Machine-learning estimates, not calculations

| Crystal | Space group | Case | Method | Result |
|---|---|---|---|---|
| monoclinic HfO2 | P21/c | Mg on Hf's site next to Mo on Hf's site | ML-HSE06 | binding energy (positive if they attract) (Mg_Hf(-2) + Mo_Hf(-1) → Mg_Hf–Mo_Hf(-3)) -0.35 eV |
| alpha-aluminum oxide | - | Li–vacancy complex (LiAl–VAl) | ML-predicted HSE06 | binding energy (positive if they attract) (Li_Al(+1) + v_Al(+2) → Li_Al–v_Al(+3)) 0.45 eV |